Estimates for ideal, clean interfaces

Compound & Theory & Remark & Work of separation [J/m²] \\
\hline
P42/mnm IrO2(110) on Pm-3m LaZn(110) & ML-r2SCAN+rVV10 & - & 4.28 \\
MgAu(110) on a niobium tetratelluride (100) substrate & ML-r2SCAN+rVV10 & - & 0.89 \\
P63/mmc Ta3AlC2(0001) on P4/mmm FePt(001) & ML-r2SCAN+rVV10 & - & 5.99 \\
AlInAs$_{2}$(100) [zincblende (110)] on a barium tungstate (001) substrate & ML-r2SCAN+rVV10 & - & 0.9 \\
platinum diselenide (0001) on a RbHgF$_{3}$(100) substrate & ML-r2SCAN+rVV10 & this method failed a lab check: work of separation & 0.49 \\
P42/m La2Pd2O5(100) on Pbam Ca2SnO4(010) & ML-r2SCAN+rVV10 & - & 1.84 \\
Pm-3m TiRu(110) on Cmcm CaAg(111) & ML-r2SCAN+rVV10 & - & 2.38 \\
Pt$_{2}$Ge$_{3}$(100) on a titanium digermanide (111) substrate & ML-r2SCAN+rVV10 & - & 2.27 \\
AgMg(110)/titanium carbide (001) interface & ML-r2SCAN+rVV10 & this method has passed no lab check, and failed one on pairs that react & 1.73 \\
copper(100) on a strontium selenide (100) substrate & ML-r2SCAN+rVV10 & this method failed a lab check: work of separation & 0.91 \\
Cu$_{3}$Al(001) on a t-ZrO$_{2}$(001) substrate & ML-r2SCAN+rVV10 & this method failed a lab check: work of separation & 1.07 \\
copper(110) on a KErTe$_{2}$(10$\bar{1}$4) substrate & ML-r2SCAN+rVV10 & this method failed a lab check: work of separation & 1.19 \\
TiTc(110) on a Sb$_{2}$Te(0001) substrate & ML-r2SCAN+rVV10 & - & 1.79 \\
titanium carbide (100) on a sodium chloride (100) substrate & ML-r2SCAN+rVV10 & this method failed a lab check: work of separation & 0.3 \\
cobalt(0001)/palladium silicide (11$\bar{2}$1) interface & ML-r2SCAN+rVV10 & this method has passed no lab check, and failed one on pairs that react & 3.41 \\
cesium auride (100) on a LiRhO$_{2}$(10$\bar{1}$4) substrate & ML-r2SCAN+rVV10 & - & 0.76 \\